CsIO3 (I4cm), substitutional Nd on the I site, under the most favorable growth conditions for the defect / ML-r2SCAN+rVV10 with HSE06 band edges (remark: further charges may be stable) / midgap formation energy: 2.6 eV
double perovskite Cs2NaErCl6, H interstitial defect, under the most favorable growth conditions for the defect / ML-r2SCAN+rVV10 with HSE06 band edges (remark: further charges may be stable) / midgap formation energy: 2.4 eV
MgZn2Te3 (Cc), H interstitial defect / an ML model of the study of a defect (r2SCAN+rVV10, against HSE06's band edges) (remark: further charges may be stable) / E_form (mid-gap Fermi level, growth conditions favoring the defect): 1.9 eV
Cu2CdSiTe2Se2 (Fmm2), Cu vacancy, in the growth that favours it most / ML-r2SCAN+rVV10 with HSE06 band edges (remark: further charges may be stable) / midgap formation energy: 0.0 eV
GaVO4 (I4_1/a), Ga on the vanadium site / an ML model of the study of a defect (r2SCAN, against HSE06's band edges) (remark: further charges may be stable) / E_form (mid-gap Fermi level, growth conditions favoring the defect): 2.8 eV
BaSn3O4 (P-62c), Zn interstitial defect / an ML model of the study of a defect (r2SCAN, against HSE06's band edges) (remark: further charges may be stable) / E_form (mid-gap Fermi level, growth conditions favoring the defect): 2.4 eV
Mg2Zn3Se5 (I-4m2), N on Se's site, in the growth that favours it most / ML-r2SCAN+rVV10 with HSE06 band edges (remark: further charges may be stable) / midgap formation energy: 1.6 eV
CsErCdTe3 (Cmcm), Cd vacancy, under the most favorable growth conditions for the defect / ML-r2SCAN+rVV10 with HSE06 band edges (remark: further charges may be stable) / midgap formation energy: 0.1 eV
PbSr2Ge2O8 (P2_1/c), Sr on the Ge site, under the most favorable growth conditions for the defect / ML-r2SCAN with HSE06 band edges (remark: further charges may be stable) / midgap formation energy: 4.4 eV
P2S7 (P2_1/c), substitutional N on the S site, under the most favorable growth conditions for the defect / ML-r2SCAN+rVV10 with HSE06 band edges (remark: further charges may be stable) / midgap formation energy: 1.8 eV
Mg2P2Se6 (R-3), substitutional O on the Se site, under the most favorable growth conditions for the defect / ML-r2SCAN+rVV10 with HSE06 band edges (remark: further charges may be stable) / midgap formation energy: 1.0 eV
Mg2BrCl3 (R-3m), Li on Mg's site, in the growth that favours it most / ML-r2SCAN+rVV10 with HSE06 band edges (remark: further charges may be stable) / midgap formation energy: 0.2 eV